Machine-learning estimates, not calculations

Compound	Symmetry	System	Functional	Remark	Result
polar orthorhombic HfO2	-	interstitial Mg atom [0]	surrogate r2SCAN	-	kinetic barrier to long-range diffusion 1.9 eV
3C-SiC	-	P on the Si sublattice next to the Au_C substitutional defect	ML-estimated HSE06	-	binding energy with pair and constituents neutral 2.42 eV
baddeleyite (ZrO2)	-	one W atom in place of a host Zr atom paired with Al at a site normally held by Zr at nearest-neighbour distance	ML-estimated HSE06	-	binding energy with pair and constituents neutral 3 eV
tetragonal SrTiO3	I4/mcm	complex of a single Cu interstitial and Ta substituting for Sr at nearest-neighbour separation	ML-estimated HSE06	-	binding energy (positive if they attract) (Ta_Sr(+1) + Cu_i(+1) → Ta_Sr–Cu_i(+2)) 0.41 eV
Ge	Fd-3m	Ru_int carrying total charge +1, diamond-cubic	ML-predicted r2SCAN	-	migration barrier 0.65 eV
bixbyite Sc2O3	-	nearest-neighbor pair of Nb substituting for Sc and F on the O site	ML-estimated HSE06	-	association energy for F_O(+1) + Nb_Sc(+1) → F_O–Nb_Sc(+2) -0.23 eV
anatase TiO2	-	P_Ti substitutional defect next to the Al_Ti substitutional defect	ML-HSE06	shallow levels aren't counted	charge transition level (+2/+1) below the conduction band minimum 2.94 eV
HfZrO4	Pc	N interstitial directly beside Na at a site normally held by Zr, an ordered alloy	ML-HSE06	-	pair binding energy for a Fermi level at mid-gap 0.8 eV